ML estimates for real and hypothetical materials

ML-r2SCAN run on Zr6PdSn2 (space group P-62m, hexagonal) finished: 13 component of the elastic stiffness tensor in Voigt notation = 89 GPa